Estimates, from a fitted model

# ML-estimated lattice parameter a [Å]; ML-estimated Debye temperature [K]; ML-estimated bulk modulus [GPa]; ML-estimated mean atomic volume [Å³]
P2IrAu (P63/mmc, #194) = 4.121 257 168 16.44
ordered K1.5Na0.5Se (R-3c, #167) = 6.201 211 19.7 32.7
WNa2SeO6 (P213, #198) = 8.06 307 40.2 14.19
FeAlLiF6 (Fd-3m, #227) = 6.95 521 83 10.81
Ni4EuS12 (Im-3, #204) = 8.89 363 74 17.39
TaBr4 (I41/amd, #141) = 7.96 129 17.0 29.2
Al2Mn3Ho3Si (P-62m, #189) = 7.39 324 80 19.59
GaBi2NaO5 (P-4b2, #117) = 8.60 280 58 14.99
Cu2NCl (I41/amd, #141) = 4.649 221 48.0 16.05
Nb11Li4B2O20F (I4/mmm, #139) = 8.20 480 159 11.19
Ti5Cr4P4 (I4/m, #87) = 8.22 588 174 13.35
H7VN4 (P42/nmc, #137) = 7.16 435 25.6 8.51
Sc0.97Y0.03AsO4 (I41/amd, #141) = 6.95 573 166 11.62
WPd3 (P63/mmc, #194) = 4.694 332 235 14.54
CuI2 (P-3m1, #164) = 4.687 132 17.2 32.1
AgPrGe (P63mc, #186) = 4.575 274 79 22.4